Learned estimates of DFT results for possibly hypothetical materials

compound  symmetry  theory  elastic stiffness C13 [GPa]
Ba3Fe2Ni4O12  C2/m  ML-r2SCAN  74